Surrogate-model predictions

| Compound | Space group | Case | Method | Remark | Result |
|---|---|---|---|---|---|
| zincite (ZnO) | - | Zn-site Sn neighboring Zn-site Cd | ML-predicted HSE06 | - | E_bind for Cd_Zn^0 + Sn_Zn^2+ -> (Cd_Zn–Sn_Zn)^2+ (positive = bound) 0.12 eV |
| θ-Al2O3 | - | N diffusing interstitially, +3 charge state | ML-predicted r²SCAN | - | migration barrier 1.22 eV |
| 3C-SiC | F-43m | P on C's site next to interstitial Ni | estimated HSE06 | - | E_bind for Fermi level in the middle of the gap (positive = bound) 0.12 eV |
| hexagonal GaN | - | Ga-site Lu neighboring Ga-site Li | surrogate HSE06 | - | E_bind for Li_Ga^- + Lu_Ga^0 -> (Li_Ga–Lu_Ga)^- (positive = bound) 0.23 eV |
| β-Si3N4 | - | S diffusing interstitially, +2 charge state | estimated HSE06 | - | migration barrier 0.67 eV |
| cassiterite (SnO2) | - | interstitial Na atom neighboring Sn-site Ge | ML-estimated HSE06 | shallow levels aren't counted | (+/2+) charge transition level above the VBM 0 eV |
| zinc-blende GaAs | - | Re–vacancy pair moving on the Ga sublattice, +1 charge state | estimated r²SCAN | - | migration barrier 2.37 eV |
| cubic ZnTe | F-43m, No. 216 | Zn-site Sn neighboring Zn-site Ca | ML-estimated HSE06 | - | E_bind for Ca_Zn^0 + Sn_Zn^0 -> (Ca_Zn–Sn_Zn)^0 (positive = bound) 0.11 eV |
| bixbyite In2O3 | Ia-3, No. 206 | In-site Zr neighboring In-site Be | ML-estimated HSE06 | - | E_bind for Be_In^- + Zr_In^+ -> (Be_In–Zr_In)^0 (positive = bound) 0.52 eV |
| tetragonal TiSrO3 | - | Sr-site Fe neighboring Sr-site As | surrogate HSE06 | - | E_bind for As_Sr^- + Fe_Sr^0 -> (As_Sr–Fe_Sr)^- (positive = bound) 0.28 eV |
| Si-I | - | substitutional Sb neighboring substitutional Ag | estimated HSE06 | shallow levels aren't counted | (-/0) charge transition level above the VBM 0.79 eV |
| baddeleyite-type HfO2 | - | interstitial Ni atom neighboring Hf-site P | ML-predicted HSE06 | shallow levels aren't counted | (-/+) charge transition level below the CBM 1.7 eV |
| hexagonal BN | - | B-site P neighboring N-site C | ML-predicted HSE06 | shallow levels aren't counted | (-/0) charge transition level above the VBM 4.41 eV |
| ceria (CeO2) | Fm-3m | Ga on Ce's site next to Sn on Ce's site | estimated HSE06 | - | E_bind for Ga_Ce^+ + Sn_Ce^0 -> (Ga_Ce–Sn_Ce)^+ (positive = bound) 0.53 eV |
| wurtzite AlN | P6_3mc, No. 186 | N-site P neighboring Al-site B | surrogate HSE06 | shallow levels aren't counted | (2+/3+) charge transition level below the CBM 5.06 eV |
| alpha-quartz SiO2 | - | Si-site Y neighboring O-site N | surrogate HSE06 | shallow levels aren't counted | (2-/-) charge transition level above the VBM 5.33 eV |